Values estimated by a neural network for known or invented materials:

MgCd2(VO4)2 (P21/c), at 300 K by ML-r2SCAN+U -> 100 × κ_C/(κ_P + κ_C) 41
K3Y(GdO3)2 (Pnnm), at 300 K by ML-r²SCAN -> 100 × κ_C/(κ_P + κ_C) 7
Ca4As2Te (I-42d, tetragonal), T/K = 300 by ML-r²SCAN -> 100 × κ_C/(κ_P + κ_C) 14
AgAuTeO3 (P-1, triclinic), T/K = 300 by ML-r²SCAN -> 100 × κ_C/(κ_P + κ_C) 14
ordered K0.5Rb0.5VO3 (C2/c, monoclinic), T/K = 300 by ML-r²SCAN -> 100 × κ_C/(κ_P + κ_C) 29
LiLaO2 (P21/c, monoclinic), T/K = 300 by ML-r²SCAN -> 100 × κ_C/(κ_P + κ_C) 22
La6CrGe2S14 (P3, trigonal), T/K = 300 by ML-r²SCAN -> 100 × κ_C/(κ_P + κ_C) 15
Zr3MoN6 (R3, rhombohedral), T/K = 300 by ML-r²SCAN -> 100 × κ_C/(κ_P + κ_C) 12
SrMn2NP (I4mm, tetragonal), T/K = 300 by ML-r²SCAN -> 100 × κ_C/(κ_P + κ_C) 1
CsThReN4 (R3), at 300 K by ML-r²SCAN -> 100 × κ_C/(κ_P + κ_C) 10
Ba2Sr2Ce2CdP2O14 (P-1, triclinic), T/K = 300 by ML-r²SCAN -> 100 × κ_C/(κ_P + κ_C) 37
CdIn2GeAs4 (I-42m, tetragonal), T/K = 300 by ML-r2SCAN+rVV10 -> 100 × κ_C/(κ_P + κ_C) 1
NdIn3S6 (P21/m), at 300 K by ML-r²SCAN -> 100 × κ_C/(κ_P + κ_C) 21
Mg7Zr8CdN16 (Pnma), at 300 K by ML-r²SCAN -> 100 × κ_C/(κ_P + κ_C) 12
Rb2CeMoO6 (Fm-3m, cubic), T/K = 300 by ML-r²SCAN -> 100 × κ_C/(κ_P + κ_C) 11
TaFeIrGe (F-43m), at 300 K by ML-r²SCAN -> 100 × κ_C/(κ_P + κ_C) 3